Surrogate-model predictions

The Ag_Ni-V_Ni pair in orthorhombic NiSi was studied in estimated r2SCAN, where its migration energy equals 2.47 eV.

One P atom in place of a host Si atom next to Cd substituting for Si in α-quartz SiO2 was studied in ML-HSE06, where its binding energy (attraction positive) for Cd_Si(-1) + P_Si(+1) → Cd_Si–P_Si(0) equals 1.67 eV.

Within ML-predicted HSE06, a single Li atom replacing Al directly beside Fe substituting for Al in wurtzite AlN is found to have a neutral binding energy of 0.4 eV.

Within ML-predicted HSE06, the Hf_Ga substitutional defect and P at a site normally held by Ga side by side in β-Ga2O3 is found to have a binding energy (positive if they attract) (Fermi level at the host's own trapped hole's level) of -0.54 eV.

Within ML-predicted HSE06, I in place of one O atom paired with a Mn atom occupying an In site in bixbyite In2O3 (Ia-3) (remark: shallow levels aren't counted) is found to have a thermodynamic charge transition level (+3/+2) from the valence band of 0.4 eV.

Within ML-predicted HSE06, one As atom in place of a host Hf atom adjacent to an interstitial O atom in monoclinic HfO2 (P21/c) (remark: shallow levels aren't counted) is found to have a ε(+3/+2) referenced to the valence band edge of 0.67 eV.

Within surrogate HSE06, Ti on Zr's site next to interstitial N in baddeleyite (ZrO2) is found to have an energy released by the reaction Ti_Zr(0) + N_i(-1) → Ti_Zr–N_i(-1) of 0.41 eV.

C substituting for Al paired with a Ga atom occupying an O site in α-Al2O3 was studied in estimated HSE06 (remark: shallow levels aren't counted), where its transition level above valence band (0/-1) equals 5.04 eV.

Vanadium migration by the interstitial mechanism in ZnTe (F-43m) (zinc-blende, charge +2) was studied in surrogate HSE06, where its migration barrier equals 0.93 eV.

Within ML-HSE06, Ca on the Ga site beside a Br_N substitution in wurtzite GaN (P63mc) is found to have a neutral complex dissociation energy of 3.37 eV.

Within ML-predicted HSE06, a nearest-neighbor pair of Mg on the Ti site and C substituting for O in tetragonal SrTiO3 is found to have a charge-neutral pair binding energy of 4.15 eV.

Hf on the Zn site next to Mg on the Zn site in crystalline InGaZnO4, with Ga and Zn ordered in rows was studied in surrogate HSE06, where its binding energy at E_F = mid-gap equals 0.08 eV.

A nearest-neighbor pair of C at a Si site and substitutional Ba on the Si sublattice in β-Si3N4 was studied in ML-HSE06 (remark: shallow levels aren't counted), where its ε(-1/-2) − E_V equals 2.6 eV.

One Ag atom in place of a host Zn atom as a nearest neighbour of F at an interstitial site in zinc-blende ZnS (F-43m) was studied in ML-HSE06, where its binding energy for Ag_Zn(0) + F_i(0) → Ag_Zn–F_i(0) equals 0.53 eV.

Within ML-HSE06, a N atom occupying an As site next to a Na interstitial in zinc-blende AlAs is found to have a neutral binding energy of 0.03 eV.

Within ML-predicted HSE06, a complex of W substituting for Si and a V_N vacancy in Si2N2O (Cmc21) is found to have a binding energy (positive if they attract) (W_Si(0) + v_N(0) → W_Si–v_N(0)) of 2.87 eV.